Machine-learning estimates, not calculations

monoclinic HfO2 (space group P21/c), oxygen–tin defect pair (O(Hf)–Sn(Hf)) | ML-predicted HSE (remark: shallow levels aren't counted) | (3-/4-) charge transition level below the CBM: 1.33 eV
3C-SiC (space group F-43m), F on C's site next to N on C's site | ML-estimated HSE | E_bind for F(C)• + N(C)• + 2 e⁻ → (F(C)-N(C))× (positive means attraction): 0.31 eV